These calculated values have been blurred a little, so none is exact

approximate DFT (r2SCAN) gives Ga migration by the vacancy mechanism in MgO (space group Fm-3m) (rock-salt, on Mg's site, paired with a vacancy of Mg, charge -1) a ΔEm for 3D migration of 2.03 eV. approximate hybrid DFT (HSE06) predicts that v_{Si}-mediated Sb_{Si} diffusion in SiC (space group F-43m) (3C, charge state 0, unpaired electrons: 1) has a ΔEm for 3D migration of 5.33 eV. approximate DFT (r2SCAN) predicts that manganese diffusing interstitially in GeO2 (space group P42/mnm) (rutile, charge state +1, unpaired electrons: 4) (remark: At the lowest form or the saddle a carrier is only weakly bound, and spreads over much of the supercell) has an energy barrier for migration along [0 0 1] of 1.13 eV. approximate DFT (r2SCAN) gives magnesium diffusing interstitially in TiO2 (space group P42/mnm) (rutile, charge state +2) an energy barrier for migration along [0 0 1] of 0.4 eV. approximate hybrid DFT (HSE06) predicts that v_{Ca}-mediated Cd_{Ca} diffusion in CaF2 (space group Fm-3m) (fluorite-type, charge state -2) has a ΔEm for 3D migration of 1.94 eV.